formula	space group	system	functional	remark	result
Rb2KVTe3S	Pnma	-	ML-r2SCAN+rVV10	-	bulk modulus 16 GPa
amorphous Te64Mg33W3 oxide	-	-	ML-r2SCAN+rVV10	a learned potential made the glass	density 5.1 g/cm³
(101)-oriented Cs4K2Li3Ga3Sb4As2 surface	Cc	-	ML-RPBE	-	adsorption energy of H by RPBE 0.1 eV
GaN covered by a-Si0.9Ga0.1O1.67N0.19	-	-	ML-r2SCAN with hybrid band edges	a learned potential made the glass; this method failed a lab check	electron barrier 3.4 eV
Rb4BaSr3Nb3AsO12	P3	-	ML-r2SCAN	-	mean lattice thermal conductivity with one isotope of each element at 300 K by the Boltzmann equation in r2SCAN 1.0 W/(m K)
MgNi2AsO6	P1	-	ML-r2SCAN+U	-	hole mass 7 m_e
NdOCl	P4/nmm	-	ML-r2SCAN+rVV10	-	shear modulus 43 GPa
junction between β-(In0.25Ga0.75)2O3 and β-Al0.5In0.5GaO3, coherently strained to (−201)-oriented β-Ga2O3	-	-	an ML model of a dielectric-dependent hybrid+SOC	this method failed a lab check	hole barrier from the first layer into the second -0.1 eV
ZnGeAs2	I-42d	Pd on Zn's site	ML-HSE06	further charges may be stable	transition level above valence band (0/-1) 0.4 eV
RaSr8Ga4O15	C222	-	ML-r2SCAN0	without LO-TO splitting	top optical phonon 741 cm-1
non-crystalline B13.6Zr12.5Ti10.6O57N6.3	-	-	ML-r2SCAN+rVV10	a learned potential made the glass	formation energy -3.0 eV/atom
a-SiO2 covered by Zr3Ti	-	-	ML-r2SCAN	a learned potential made the glass	unrelaxed work of separation 3.3 J/m²
Ni(001) on BaO-terminated BaSnO3(001)	-	-	ML-r2SCAN+rVV10 with HSE06 band edges	-	electron barrier -0.3 eV
LiMg2Sc3CoB2Sb3	F-43m	-	ML-r2SCAN	without LO-TO splitting	top optical phonon 629 cm-1
Sr9Cu2Ca4O14	C2/m	O vacancy	ML-HSE06	further charges may be stable	transition level above valence band (+1/0) 2.5 eV
B6H12C6IN4	C2/c	-	ML-r2SCAN+rVV10	-	mean electron mass 7 m_e
non-crystalline Al23.3Zr7.6Ta7.3O48.8N13	-	-	ML-r2SCAN+rVV10	a learned potential made the glass	Young's modulus 152 GPa
(111)-oriented Mn6ZnGaN2 surface	Fm-3m	-	ML-r2SCAN	-	work function 4.7 eV
R-3c Zr3O(0001) on Fm-3m BaF2(111)	-	-	ML-r2SCAN+rVV10 with HSE06 band edges	this method failed a lab check	electron barrier 1.7 eV
GeSiTe3	R3	for T = 300 K	ML-r2SCAN+rVV10	-	isotopically pure lattice thermal conductivity 0.7 W/(m K)
non-crystalline titanium zinc sodium yttrium oxide (Ti0.48Zn0.33Na0.09Y0.1O1.485)	-	-	ML-r2SCAN	a learned potential made the glass	static dielectric constant 21
KBS4O12Cl4	Cc	S-on-Cl antisite defect, at the defect's most favorable μ limit	ML-r2SCAN with HSE06 band edges	further charges may be stable	formation energy with Fermi level in mid gap 2.1 eV
MgGeP2(100) covered by Rb2PtC2(11-20)	-	-	ML-r2SCAN+rVV10	this method failed a lab check	work of separation 0.9 J/m²
Y2Zn3N4	P21/m	neutral N vacancy, N-rich limit	ML-r2SCAN	-	defect formation energy 1.9 eV